Calculated results with some random noise added

According to approximate hybrid DFT (HSE06), the H_i-O_i complex in baddeleyite (ZrO2) has a transition level above valence band (+1/-1) of 2.4 eV. At the approximate hybrid DFT (HSE06) level, the Ga_Hf-Y_Zr complex in hafnium zirconium oxide (HfZrO4) (space group Pc) (ordered mixed crystal) (remark: the host may rearrange around Ga_Hf–Y_Zr(+1)) shows a transition level above valence band (+1/0) of 0.71 eV. At the approximate hybrid DFT (HSE06) level, the Bi_Si-Ni_i complex in diamond cubic Si shows a binding energy (positive if they attract) (Bi_Si(+1) + Ni_i(0) → Bi_Si–Ni_i(+1)) of -0.22 eV. At the approximate hybrid DFT (HSE06) level, the In_Hf-Zr_Hf complex in m-HfO2 shows a binding energy (positive if they attract) (In_Hf(-1) + Zr_Hf(0) → In_Hf–Zr_Hf(-1)) of -0.26 eV. According to approximate DFT (r2SCAN), tantalum diffusing interstitially in diamond-cubic Ge (space group Fd-3m) (singly positive, unpaired electrons: 2) has a migration barrier (in all three dimensions) of 1.1 eV. At the approximate hybrid DFT (HSE06) level, the N_C-Va_Si complex in 4H-SiC (remark: N_C–v_Si can rearrange into a lower defect; v_Si(-4) may not be converged; v_Si can rearrange into a lower defect) shows a binding energy (positive if they attract) (N_C(+1) + v_Si(-4) → N_C–v_Si(-3)) of 3.78 eV. According to approximate hybrid DFT (HSE06), B on N's site next to a vacancy of N in h-BN (space group P63/mmc) has a binding energy (positive if they attract) (Fermi level at mid-gap) of 1.28 eV. At the approximate DFT (r2SCAN) level, diffusion of tellurium-site selenium via tellurium vacancies in zincblende ZnTe (space group F-43m) (net charge 0) shows a migration barrier (in all three dimensions) of 1.98 eV. At the approximate hybrid DFT (HSE06) level, the C_Al-Ga_Al complex in corundum (Al2O3) (remark: C_Al–Ga_Al(-1) has rearranged away from the named sites; C_Al–Ga_Al(-4) has rearranged away from the named sites; the host may rearrange around C_Al–Ga_Al(-4); C_Al–Ga_Al(-4) may not be converged) shows a transition level above valence band (-1/-4) of 6.15 eV. According to approximate hybrid DFT (HSE06), the C_O-In_Ga complex in monoclinic Ga2O3 has a binding energy (positive if they attract) (between neutral defects) of -0.18 eV. At the approximate hybrid DFT (HSE06) level, Mo migration by the interstitial mechanism in YOF (space group R-3m) (rhombohedral, charge +2) (remark: In r2SCAN the search met a form with two or more host atoms on other elements' sites, 3.9 eV under the path's top; The program warned of excitonic_instability at the lowest form or on the highest hop, so an electronic state may not be the lowest) shows a migration barrier (within the (0 0 1) plane) of 5.28 eV. According to approximate hybrid DFT (HSE06), the Be_Al-Sc_Al complex in 2H-AlN has a binding energy (positive if they attract) (Be_Al(0) + Sc_Al(0) + h⁺ → Be_Al–Sc_Al(+1)) of -0.02 eV. At the approximate hybrid DFT (HSE06) level, the Zn_Ga-Be_i complex in wurtzite GaN (space group P63mc) shows a binding energy (positive if they attract) (Zn_Ga(-1) + Be_i(+2) → Zn_Ga–Be_i(+1)) of 1.67 eV. According to approximate hybrid DFT (HSE06), the N_O-F_i complex in quartz (SiO2) (space group P3221) (remark: N_O–F_i can rearrange into a lower defect; F_i(+1) can rearrange into a lower defect; F_i can rearrange into a lower defect) has a binding energy (positive if they attract) (Fermi level at the valence band's top) of 2.4 eV. At the approximate hybrid DFT (HSE06) level, the Ge_La-O_i complex in hexagonal La2O3 (space group P-3m1) shows a binding energy (positive if they attract) (between neutral defects) of 1.54 eV. At the approximate hybrid DFT (HSE06) level, helium diffusing interstitially in zincblende GaAs (space group F-43m) (net charge 0) shows a migration barrier (in all three dimensions) of 0.65 eV. At the approximate hybrid DFT (HSE06) level, the Sn_In-H_i complex in cubic In2O3 shows a binding energy (positive if they attract) (between neutral defects) of -0.45 eV.